{"formula": "Fe(110) on Mg-terminated KMgF3(001)", "xc": "ML-r2SCAN+rVV10 with HSE06 band edges", "Ec − EF at the interface [eV]": 4.2}
{"formula": "Os(0001) on Nb2O5(100)", "xc": "ML-r2SCAN+rVV10 with HSE06 band edges", "Ec − EF at the interface [eV]": 0.9}